Surrogate-model predictions:

Formula & Space group & Functional & Conduction-band effective mass [m0] \\
\hline
TaNa4N3 & C2/c & ML-r2SCAN & 0.50 \\
Sc2MnNiO6 & R3 & ML-r²SCAN+U & 4.1 \\
Na2Ag2TiSe4 & C222 & ML-r²SCAN+rVV10 & 1.50 \\
C2H9AsN4O4S & P-1 & ML-r²SCAN+rVV10 & 3.7 \\
Ru2Fe2O7 & P-1 & ML-r²SCAN+U & 3.3 \\
AlHgRb2F6 & C2 & ML-r2SCAN & 1.62 \\
Pt2NiCaO6 & Cmmm & ML-r²SCAN+U & 1.83 \\
C28H26N4O4 & P-1 & ML-r²SCAN+rVV10 & 6.4 \\
Ti2RbN3 & P-3m1 & ML-r2SCAN & 0.72 \\
CsH3Al2O6 & P-1 & ML-r2SCAN & 0.49 \\
BaCaZr8As12O48 & P-1 & ML-r2SCAN & 3.0 \\
NdCsO2 & R-3m & ML-r2SCAN & 0.53 \\
AlHg2AgS4 & P21 & ML-r²SCAN+rVV10 & 0.172 \\
K2PbCl8 & C2/m & ML-r²SCAN+rVV10 & 1.57 \\
SrNa2Br4 & Imma & ML-r²SCAN+rVV10 & 0.38 \\
B2AsP & Cmmm & ML-r²SCAN+rVV10 & 0.33 \\